{"formula": "orthorhombic intermetallic CaAu2Zn5", "sg": "#71", "xc": "ML-r2SCAN", "CIE L*": 89.8}
{"formula": "monoclinic intermetallic Hf2Ir3Pd6Au2", "sg": "#8", "xc": "ML-r2SCAN", "CIE L*": 80.3}